Estimated by a model fitted to DFT

[estimated r²SCAN+rVV10] P6/mmm ScB2(10-11) on P4/nmm TaMoN(001): W_sep = 2.19 J/m²
[estimated r²SCAN+rVV10] Al(001) on O-terminated PdCoO₂(0001) (delafossite structure) (remark: this method has passed no lab check, and failed one on pairs that react): W_sep = 4.39 J/m²